Machine-learning estimates, not calculations

- Hf$_3$Te$_2$ (001) [I4/mmm] grown on LiPb (11$\bar{2}$0) [R$\bar{3}$m]: ML-predicted r2SCAN+rVV10 work of separation 0.43 J/m²
- ZrSiSe (001) [P4/nmm] grown on Mg$_2$V$_2$O$_7$ (001) [P$\bar{1}$]: ML-predicted r2SCAN+rVV10 (remark: this method failed a lab check: work of separation) work of separation 0.31 J/m²